Machine-learning estimates, not calculations

| Compound | Functional | Remark | Separation work [J/m^2] |
|---|---|---|---|
| Cu(111) on WB(112) (α-MoB structure) | surrogate r²SCAN+rVV10 | this method has passed no lab check, and failed one on pairs that react | 3.39 |